Estimated by a model fitted to DFT

With surrogate r²SCAN+rVV10, we obtain for orthorhombic CaTi2O4(001) on top of orthorhombic strontium carbonate (100) (remark: this method failed a lab check: work of separation) a work per unit area to separate the interface into two free surfaces of 1.1 J/m².

With surrogate r²SCAN+rVV10, we obtain for orthorhombic lanthanum indate (001) on top of tetragonal Cu2ZnSiTe4(110) a work per unit area to separate the interface into two free surfaces of 0.91 J/m².

Calculations on B2 HoRh(110) on top of WC-type zirconium monotelluride (11-20) with surrogate r²SCAN+rVV10 yield a work per unit area to separate the interface into two free surfaces of 2.09 J/m².

With surrogate r²SCAN+rVV10, we obtain for tetragonal SrGa4(112) on top of cubic barium oxide (100) (remark: this method failed a lab check: work of separation) a work per unit area to separate the interface into two free surfaces of 0.69 J/m².

With surrogate r²SCAN+rVV10, we obtain for cubic scandium dodecaboride (110) on top of titanium dioxide (101) [I4_1/amd] (remark: this method failed a lab check: work of separation) a work per unit area to separate the interface into two free surfaces of 1.75 J/m².

Calculations on rhombohedral RbTmO2(0001) on top of β-Mg2Si(111) with surrogate r²SCAN+rVV10 yield a work per unit area to separate the interface into two free surfaces of 0.26 J/m².

Calculations on the gold(001)–diniobium carbide (01−11) (anti-CdI2 type) interface with surrogate r²SCAN+rVV10 (remark: this method has passed no lab check, and failed one on pairs that react) yield a reversible work per unit area to separate the interface into two free surfaces of 3.32 J/m².

Calculations on B2 ErMg(111) on top of monoclinic Nb2Se(100) with surrogate r²SCAN+rVV10 yield a work per unit area to separate the interface into two free surfaces of 2.12 J/m².